Machine-learning estimates, not calculations

rhombohedral Bi₂Te₃(0001)/rhombohedral KLaO₂(101̄4); ML-r²SCAN+rVV10; work of separation: 0.4 J/m²
face-centered cubic Ag(111)/orthorhombic Ti₉Se₂(010); ML-r²SCAN+rVV10; work of separation: 1.8 J/m²
tetragonal Pt₂Si(100)/cubic RuSi(110); ML-r²SCAN+rVV10 (remark: this method failed a lab check: work of separation); work of separation: 3.2 J/m²
face-centered cubic Ag(111)/tetragonal Cu₂ZnSnSe₄(100); ML-r²SCAN+rVV10 (remark: this method failed a lab check: work of separation); work of separation: 1.1 J/m²
Fm-3m Au(111) on P-3m1 TiTe2(0001); ML-r²SCAN+rVV10; work of separation: 0.8 J/m²
cubic YZn(111)/stannite-type Cu₂CdSnTe₄(001); ML-r²SCAN+rVV10 (remark: this method failed a lab check: work of separation); work of separation: 2.4 J/m²
orthorhombic Cu₂SnTe₃(101)/cubic PbF₂(111); ML-r²SCAN+rVV10 (remark: this method failed a lab check: work of separation); work of separation: 0.4 J/m²
β-Co(110)/tetragonal Ba₂OTe(001); ML-r²SCAN+rVV10 (remark: this method failed a lab check: work of separation); work of separation: 0.8 J/m²
molybdite-structured MoO₃(100)/Ce(001) interface; ML-r²SCAN+rVV10 (remark: this method failed a lab check: a work of adhesion's change between two substrates); work of separation: 4.7 J/m²
P63/mmc Zr(10-11) on Pnma PbBr2(001); ML-r²SCAN+rVV10 (remark: this method failed a lab check: work of separation); work of separation: 2.2 J/m²
Fm-3m Ir2P(100) on Fd-3m HfMo2(111); ML-r²SCAN+rVV10; work of separation: 6.6 J/m²
monoclinic Ta₂Se₃(101̄)/cubic Nb₃Al₂C(100); ML-r²SCAN+rVV10; work of separation: 1.6 J/m²
K(110) on Ta2Si(112) (CuAl2 structure); ML-r²SCAN+rVV10 (remark: this method has passed no lab check, and failed one on pairs that react); work of separation: 1.1 J/m²
tetragonal InGaAs₂(100) [zincblende (110)]/orthorhombic NaAlF₄(010); ML-r²SCAN+rVV10; work of separation: 0.2 J/m²
calcite-structured MgCO₃(101̄4)/Ce(001) interface; ML-r²SCAN+rVV10 (remark: this method failed a lab check: a work of adhesion's change between two substrates); work of separation: 0.6 J/m²
tetragonal FePt(100)/L21 Co₂MnGe(100); ML-r²SCAN+rVV10; work of separation: 5.2 J/m²